Surrogate-model predictions

| Formula | Symmetry | System | Functional | Remark | Result |
|---|---|---|---|---|---|
| monoclinic ZrO2 | - | Zn on Zr's site next to interstitial Cl | ML-estimated HSE06 | shallow levels aren't counted | ε(+1/0) above the valence band maximum 1.05 eV |
| α-quartz SiO2 | - | one Fe atom in an interstitial position with the V_Si defect as its nearest neighbour | ML-estimated HSE06 | shallow levels aren't counted | -1/-2 level relative to the VBM 4.87 eV |
| ZB GaAs | - | complex of an O_As substitution and a Cl_i interstitial | ML-predicted HSE06 | shallow levels aren't counted | transition level above valence band (+2/0) 0.18 eV |
| α-Al2O3 | - | 1NN complex of the F_i defect with Se at a site normally held by O | ML-predicted HSE06 | shallow levels aren't counted | position of the +4/+3 level above the VBM 0.04 eV |
| monoclinic HfO2 | - | Ca_Hf-K_i pair | surrogate HSE06 | shallow levels aren't counted | +1/-1 ionization level above the VBM 1.01 eV |
| β-Ga2O3 | - | nearest-neighbor pair of a Co atom at an interstitial site and Nb at a Ga site | surrogate HSE06 | shallow levels aren't counted | transition level for +2/+1 relative to the VBM 3.03 eV |
| 4H-SiC | P63mc | vanadium (V, which isn't a vacancy) on C's site next to interstitial F | ML-estimated HSE | shallow levels aren't counted | transition level ε(+1/+2) measured from the VBM 0.75 eV |
| rutile GeO2 | P42/mnm | first-neighbour pair formed by Sn at a site normally held by Ge and substitutional Ga on the Ge site | ML-HSE06 | shallow levels aren't counted | transition level for 0/-1 relative to the VBM 0.28 eV |
| wurtzite GaN | - | Mn on Ga's site next to P on N's site | ML-predicted HSE06 | shallow levels aren't counted | ε(+1/0) − E_V 1.03 eV |
| cubic diamond (carbon) | - | substitutional N adjacent to substitutional vanadium | ML-estimated HSE06 | shallow levels aren't counted | E(-/0) - E_VBM 4.57 eV |
| c-In2O3 | - | Mo_In-Mo_In complex | surrogate HSE06 | shallow levels aren't counted | +4/+3 level relative to the VBM 1.59 eV |
| cubic Y2O3 | Ia-3 | Cu_i-O_i pair | surrogate HSE06 | shallow levels aren't counted | -1/-3 charge-state transition energy above the VBM 5.33 eV |
| litharge-type SnO | - | nearest-neighbour pair of the Al_Sn substitutional defect and La at a site normally held by Sn | ML-HSE06 | shallow levels aren't counted | 0/-2 thermodynamic level (from VBM) 0.6 eV |
| β-Si3N4 | - | complex of one Se atom in place of a host N atom and interstitial K at nearest-neighbour separation | surrogate HSE06 | shallow levels aren't counted | 0/-2 ionization level above the VBM 5.46 eV |
| hafnon, HfSiO4 | - | K interstitial with a single La atom replacing Si as its nearest neighbour | surrogate HSE06 | shallow levels aren't counted | position of the 0/-2 level above the VBM 6.52 eV |
| rhombohedral LAO | - | vanadium at an interstitial site neighboring a Ba atom occupying a La lattice site | ML-predicted hybrid DFT (HSE06) | shallow levels aren't counted | transition level above valence band (0/-1) 4.49 eV |
| rock-salt MgO | - | Ga on the Mg sublattice immediately neighbouring an interstitial N atom | estimated HSE06 | shallow levels aren't counted | ε(-1/-2) above the valence band maximum 6.08 eV |
| HfZrO4 | Pc | complex of a La_Zr substitution and Sc on the Hf site, an ordered alloy | ML-predicted HSE06 | shallow levels aren't counted | (+2/+1) level measured from the valence band maximum 0.46 eV |
| zinc-blende InP | F-43m | La on In's site next to a vacancy of In | estimated HSE06 | shallow levels aren't counted | transition level above valence band (-2/-3) 1.03 eV |
| CaF2 | Fm-3m | iodine on the fluorine site paired with tin substituting for calcium | surrogate HSE06 | shallow levels aren't counted | 0/-1 ionization level above the VBM 8.16 eV |
| h-BN | P63/mmc | N on B's site next to interstitial vanadium (V, which isn't a vacancy) | ML-HSE | shallow levels aren't counted | transition level above valence band (+2/+1) 0.71 eV |
| anatase TiO2 | - | single Cl atom replacing O adjacent to the F interstitial | estimated HSE06 | shallow levels aren't counted | position of the +2/0 level above the VBM 1.42 eV |
| InGaZnO4 | P2/m | Ge_Zn-Cr_i complex, an ordered alloy | ML-HSE06 | shallow levels aren't counted | transition level above valence band (+5/+4) 0.81 eV |